Surrogate-model predictions (not calculations)

When trigonal BrTlTiF6 (P312, no. 149) is calculated with ML-r2SCAN, the hole mass is 4.6 m_0.
We ran ML-r2SCAN on monoclinic BeB12H12 (Pm, no. 6) and found that its hole mass is 5.9 m_0.
We ran ML-r2SCAN on orthorhombic BiSmSiO5 (Pbca, no. 61) and found that its hole mass is 5.0 m_0.
We ran ML-r2SCAN on rhombohedral SbCd2InO6 (R3, no. 146) and found that its hole mass is 3.9 m_0.
We ran ML-r2SCAN+rVV10 on monoclinic C8H7IO3 (C2/c, no. 15) and found that its hole mass is 4.9 m_0.
We ran ML-r2SCAN, without spin-orbit coupling, averaged at 300 K, over all directions on orthorhombic Ga2ZnGeAsP3 (Cmc21, no. 36) and found that its direction-averaged hole mass is 0.42 m_0.
When Ca3WO5Br2 (Cmcm) is calculated with ML-r2SCAN, the hole mass is 2.12 m_0.
We ran ML-r2SCAN+U on tetragonal VFeBi2O6 (P4mm, no. 99) and found that its hole mass is 4.8 m_0.